Approximate values from a learned model for known or invented materials (not calculations).

| crystal | space group | method | predicted energy band gap [eV] |
|---|---|---|---|
| KUZnSe2F3 | P-1 | ML-hybrid DFT (HSE06) | 2.55 |
| Au$_{3}$Ni$_{3}$ZnTiLi$_{2}$Se$_{10}$ | P2/m, no. 10 | ML-hybrid DFT (HSE06) | 0.00 |
| Ag4NiSeO6 | C2 | ML-hybrid DFT (HSE06) | 0.91 |
| ZrTiO3 | Pca21 | ML-hybrid DFT (HSE06) | 1.47 |
| MoAg$_{6}$F$_{12}$ | R-3, no. 148 | ML-hybrid DFT (HSE06) | 0.86 |
| CaZr2Tl2Cu2S9 | P-1 | ML-hybrid DFT (HSE06) | 1.07 |
| TiMnCrO$_{6}$ | P4$_{2}$nm, no. 102 | ML-hybrid DFT (HSE06) | 1.61 |
| Ba3Lu3Nb2GeB3O19 | Pnma | ML-hybrid DFT (HSE06) | 4.92 |
| olivine-type EuNaGeO$_{4}$ | - | ML-hybrid DFT (HSE06) | 3.54 |
| RhYS$_{3}$ | Pnma, no. 62 | ML-QSGW | 1.74 |
| RuTi$_{2}$Te$_{4}$ | C2/m, no. 12 | ML-hybrid DFT (HSE06) | 0.00 |
| SnAuLaTe$_{3}$ | P2$_{1}$/m, no. 11 | ML-hybrid DFT (HSE06) | 0.91 |
| Cu$_{2}$MgO$_{3}$ | Pmmn, no. 59 | ML-hybrid DFT (HSE06) | 3.44 |
| Ag$_{2}$K$_{3}$Br$_{7}$ | I4/mmm, no. 139 | ML-hybrid DFT (HSE06) | 0.00 |
| Mo$_{9}$In$_{3}$Zr$_{2}$Mg$_{3}$K$_{7}$O$_{44}$ | P2$_{1}$/c, no. 14 | ML-hybrid DFT (HSE06) | 3.80 |
| Al$_{2}$Mg$_{4}$Ba$_{8}$Sb$_{9}$As | P-1, no. 2 | ML-hybrid DFT (HSE06) | 1.24 |
| MgNaSb | P4/nmm, no. 129 | ML-hybrid DFT (HSE06) | 1.57 |
| BiLa$_{3}$Sb | Pm-3m, no. 221 | ML-hybrid DFT (HSE06) | 0.00 |
| SbAsOF$_{8}$ | P2$_{1}$/c, no. 14 | ML-HSE06+D3 | 6.34 |
| Sn$_{2}$VO$_{10}$Sb$_{2}$ | P2$_{1}$/c, no. 14 | ML-hybrid DFT (HSE06) | 1.41 |
| Ca$_{5}$As$_{3}$O$_{12}$Cl | P6$_{3}$/m, no. 176 | ML-hybrid DFT (HSE06) | 5.95 |
| Cs3Li2RuSeS2 | P21/m | ML-hybrid DFT (HSE06) | 1.07 |
| C$_{10}$H$_{12}$Br$_{2}$O$_{4}$ | P2$_{1}$/c, no. 14 | ML-hybrid DFT (HSE06) | 4.03 |
| Zn$_{4}$Al$_{10}$Mg$_{6}$C$_{10}$S$_{5}$ | Cmc2$_{1}$, no. 36 | ML-hybrid DFT (HSE06) | 2.27 |
| P$_{2}$SeO$_{6}$ | P2$_{1}$2$_{1}$2, no. 18 | ML-hybrid DFT (HSE06) | 5.63 |
| Np2O3 | P-3m1 | ML-hybrid DFT (HSE06) | 2.14 |
| Sn$_{2}$Ti$_{14}$O$_{3}$ | C2/m, no. 12 | ML-hybrid DFT (HSE06) | 0.00 |
| Ba5SiO4(PO4)2 | P212121 | ML-hybrid DFT (HSE06) | 6.09 |
| C$_{17}$H$_{15}$BrGe$_{2}$O$_{2}$ | P-1, no. 2 | ML-hybrid DFT (HSE06) | 4.09 |
| GeSnS$_{4}$ | I-4, no. 82 | ML-DD-r2SCANH with spin-orbit coupling | 3.65 |
| AuLaSrTe$_{2}$S | Cmcm, no. 63 | ML-hybrid DFT (HSE06) | 1.45 |
| Zr$_{4}$Th$_{2}$N$_{6}$O$_{3}$ | P1, no. 1 | ML-DD-r2SCANH | 2.72 |